# Neural-network predictions for known or invented materials

tetragonal BaCuAl3 in I4mm, tetragonal, (110) face | ML-r2SCAN meta-GGA | tensile surface stress τ averaged over in-plane directions 0.47 N/m
rhombohedral SnV3Se6 in R3, rhombohedral | ML-r2SCAN meta-GGA | spin polarization at the Fermi level 89 %
hexagonal Ba4Ta2O9 in P-62m, hexagonal | ML-r2SCAN + spin-orbit coupling | spin splitting of the conduction band 0.0 meV
WMoN4H4 in P-6m2, Mg on H's site | ML-HSE06 hybrid DFT (remark: further charges may be stable) | transition level ε(0/−1) measured down from the CBM 1.02 eV